# A fitted model's guesses (not simulated directly)

[ML-r2SCAN+rVV10 with HSE06 band edges] ScSi(001) [Cmcm] contact to KZnF3(100) [Pm-3m] (remark: this method failed a lab check): n-type Schottky barrier = 1.42 eV
[ML-r2SCAN+rVV10 with HSE06 band edges] LaZn(100) [Pm-3m] contact to Y3TaO7(010) [C2221] (remark: this method failed a lab check): n-type Schottky barrier = 0.51 eV
[ML-r2SCAN+rVV10 with HSE06 band edges] ZrB2(10-11) [P6/mmm] contact to Rb2O(111) [Fm-3m], coincidence cell 3 (remark: this method failed a lab check): n-type Schottky barrier = 2.02 eV
[ML-r2SCAN+rVV10 with HSE06 band edges] I4/mcm Co2B(110) on P-3m1 SrMg2As2(10-11) (remark: this method failed a lab check): n-type Schottky barrier = 0.66 eV
[ML-r2SCAN+rVV10 with HSE06 band edges] NiSi2(111) [Fm-3m] contact to SnSe(100) [Pnma], coincidence cell 2 (remark: this method failed a lab check): n-type Schottky barrier = 0.36 eV
[ML-r2SCAN+rVV10 with HSE06 band edges] Cd(10-10) [P63/mmc] contact to Pb2O3(10-1) [P21/c] (remark: this method failed a lab check): n-type Schottky barrier = 0.28 eV
[ML-r2SCAN+rVV10 with HSE06 band edges] I4/mmm ZrAl3(001) on C2/m In2Ge2O7(010) (remark: this method failed a lab check): n-type Schottky barrier = -0.15 eV
[ML-r2SCAN+rVV10 with HSE06 band edges] YPd3(110) [Pm-3m] contact to RbLaO2(10-14) [R-3m] (remark: this method failed a lab check): n-type Schottky barrier = 1.45 eV
[ML-r2SCAN+rVV10 with HSE06 band edges] TiSe2(0001) [P-3m1] contact to MnTe(10-12) [P63/mmc] (remark: this method failed a lab check): n-type Schottky barrier = 1.03 eV
[ML-r2SCAN+rVV10 with HSE06 band edges] Ni3S2(10-11) [R32] contact to MgO(100) [Fm-3m] (remark: this method failed a lab check): n-type Schottky barrier = 4.07 eV
[ML-r2SCAN+rVV10 with HSE06 band edges] Fm-3m NdS(100) on P4/nmm BaHfN2(001) (remark: this method failed a lab check; 4f levels left out): n-type Schottky barrier = 0.16 eV
[ML-r2SCAN+rVV10 with HSE06 band edges] P6/mmm NbAu2(11-20) on Fm-3m CdF2(111) (remark: this method failed a lab check): n-type Schottky barrier = 0.48 eV